Surrogate-model predictions for possibly hypothetical materials (not simulated directly).

When amorphous As19Ge21Ga11Te41Se8 is calculated with ML-r²SCAN+D3 (remark: a learned potential made the glass), the energy of formation is -0.04 eV/atom.

We ran ML-DFT (r2SCAN) on a-Si₀.₅₄Ta₀.₃₄La₀.₁₂O₁.₆₄N₀.₃₁ (remark: a learned potential made the glass) and found that its energy of formation is -2.68 eV/atom.

When amorphous Al41Mg31Si17Ti11 oxide is calculated with ML-DFT (r2SCAN) (remark: a learned potential made the glass), the energy of formation is -3.04 eV/atom.

We ran ML-r²SCAN+D3 on a-Si₅₄Ga₄₆ (remark: a learned potential made the glass) and found that its energy of formation is -0.53 eV/atom.

We ran ML-r²SCAN+D3 on a-S₄₉As₃₆Se₁₅ (remark: a learned potential made the glass) and found that its energy of formation is -0.03 eV/atom.

When a-SiO₂-Sc₂O₃-La₂O₃ (18.5 mol% Sc₂O₃ and 18.5 mol% La₂O₃, balance SiO₂) is calculated with ML-DFT (r2SCAN) (remark: a learned potential made the glass), the energy of formation is -3.37 eV/atom.

When amorphous Ge61Y34Sr5 oxide is calculated with ML-DFT (r2SCAN) (remark: a learned potential made the glass), the energy of formation is -2.69 eV/atom.

When amorphous Si76Ta14Al10 oxide is calculated with ML-DFT (r2SCAN) (remark: a learned potential made the glass), the energy of formation is -2.93 eV/atom.